Sb [R-3m], dilute Ir solute | ML-r2SCAN+rVV10 | enthalpy of solution from the pure element 0.82 eV
non-crystalline 88.3TiO₂–11.7La₂O₃ (mol%) | ML-r2SCAN (remark: a learned potential made the glass) | static dielectric constant 29.8
monoclinic GaPb₅Se₇S [P2₁/c] | ML-r2SCAN and r2SCAN+rVV10 | εs 36.9
interface of In₀.₁₂₅Ga₀.₈₇₅As₀.₃₇₅Sb₀.₆₂₅ with In₀.₀₆₂₅Al₀.₉₃₇₅As₀.₅₆₂₅Sb₀.₄₃₇₅, pseudomorphic on InAs₀.₆₈₇₅Sb₀.₃₁₂₅(001) | ML-HSE06+SOC (remark: this method failed a lab check) | barrier height for electrons going from the first layer to the second layer 0.62 eV
film of tetragonal molybdenum disilicide (110) on orthorhombic magnesium germanium nitride (010) | ML-r2SCAN+rVV10 (remark: this method failed a lab check) | ideal work of separation 2.03 J/m^2
cubic InSb [F4̄3m], antimony monovacancy | ML-HSE06 (remark: further charges may be stable) | ε(+/0) − Ev 0.34 eV
interface of Al₀.₁₈₇₅In₀.₈₁₂₅Sb with indium antimonide, pseudomorphic on InP(001) | ML-HSE06+SOC (remark: this method failed a lab check) | barrier height for holes going from the first layer to the second layer -0.11 eV
1L-PdSe₂ on a Td-WTe₂ electrode | ML-r2SCAN+rVV10 | unrelaxed interfacial cleavage energy 0.28 J/m^2
tetragonal KRh₄Ge₃ (001) surface [P4/mmm] | ML-PBEsol | specific surface energy 0.41 J/m^2
tetragonal Zr₂Fe₅InB₂ (201) surface [P4/mbm] | ML-r2SCAN | specific surface energy 2.02 J/m^2
hexagonal Sc₃GaAl₃Ge₂ (112̄1) surface [P6̄2m] | ML-r2SCAN | workfunction 4.13 eV
film of WC-type molybdenum phosphide (101̄1) on monoclinic lanthanum vanadate (010) | ML-r2SCAN+rVV10 (remark: this method failed a lab check) | ideal work of separation 1.08 J/m^2
orthorhombic La₂Mg₂BO₃ [Imm2] | ML-r2SCAN | estimated bandgap energy 0.00 eV
monoclinic KBi₅Nb₄O₁₈ (001) surface [Cm] | ML-r2SCAN | specific surface energy 0.66 J/m^2
tetragonal ordered In₀.₂Al₀.₈Sb (100) surface [I4̄] | ML-r2SCAN | specific surface energy 0.67 J/m^2
monoclinic Cs₂ThO₃ [C2/m] | ML-r2SCAN+rVV10 | me* 0.62 mₑ
film of tetragonal calcium peroxide (001) on silica(001) (P4₁2₁2) | ML-r2SCAN+rVV10 (remark: this method failed a lab check) | ideal work of separation 1.53 J/m^2
Rh2Sb on Ge(001) | ML-r2SCAN with HSE06 band edges (remark: this method failed a lab check) | n-type Schottky barrier height 0.64 eV
rhombohedral LaYZr₉GeSe₁₆ [R3̄m] | ML-r2SCAN+rVV10 | ΔEf -1.60 eV atom⁻¹
film of orthorhombic germanium selenide (100) on tetragonal lead titanate (100) | ML-r2SCAN+rVV10 (remark: this method failed a lab check) | ideal work of separation 0.56 J/m^2
Ga5P3Se3 [Pmm2], Mn on Ga's site | ML-HSE06 (remark: further charges may be stable) | ε(0/-) − Ev 0.22 eV
Al2WO6 [P42/mnm], neutral O vacancy, O-rich | ML-r2SCAN | defect formation energy 5.42 eV
orthorhombic Zr₃Al₂Ni₂ (011) surface [Immm] | ML-r2SCAN | workfunction 3.82 eV
P4/mmm MnAl(001) on Fd-3m MgIn2S4(100) | ML-r2SCAN+rVV10 with HSE06 band edges (remark: this method failed a lab check) | n-type Schottky barrier height 0.36 eV